Rough figures, taken from calculations and perturbed at random.

The unrelaxed work of separation that approximate DFT-r2SCAN assigns to a crystalline hafnium/amorphous alumina gate stack, with 2 interfacial O atoms per nm² (remark: a learned potential made the glass) is about 2.83 J/m².
Applied to 1L phosphorene supported on 1T-TaSe<sub>2</sub>, approximate r2SCAN+rVV10 gives the unrelaxed work of separation as about 0.22 J/m².
We consider a crystalline silver/amorphous hafnium oxide gate stack, with 2 interfacial O atoms per nm² (remark: a learned potential made the glass), for which the approximate DFT-r2SCAN unrelaxed work of separation is 1.7 J/m².
The approximate DFT-r2SCAN number for the unrelaxed work of separation of a crystalline triniobium aluminide/amorphous zirconia gate stack, with 4.5 interfacial O atoms per nm² (remark: a learned potential made the glass) is 3.04 J/m².
The approximate r2SCAN+rVV10 functional places the unrelaxed work of separation for 1L indium monoselenide supported on magnesium(0001) (remark: the sheet didn't stay whole) at about 0.9 J/m².
The unrelaxed work of separation for an iron/amorphous hafnium oxide gate stack (remark: a learned potential made the glass), according to approximate DFT-r2SCAN, is 2.81 J/m².
According to approximate DFT-r2SCAN, the unrelaxed work of separation for a crystalline ZrAlC<sub>2</sub>/amorphous hafnium oxide gate stack (remark: a learned potential made the glass) equals 3.24 J/m².
In the approximate r2SCAN+rVV10 description of monolayer MoSi2N4 on VTe2, the unrelaxed work of separation is 0.1 J/m².
When a strontium/amorphous alumina gate stack (remark: a learned potential made the glass) is treated with approximate DFT-r2SCAN, the unrelaxed work of separation is about 2.6 J/m².
The unrelaxed work of separation for monolayer GeS on TaN(100) (remark: the sheet didn't stay whole), according to approximate r2SCAN+rVV10, is about 2.42 J/m².
For the unrelaxed work of separation for crystalline Ti3V on amorphous ZrO2 with 7 O/nm² between them (remark: a learned potential made the glass), the approximate DFT-r2SCAN value is about 3.85 J/m².
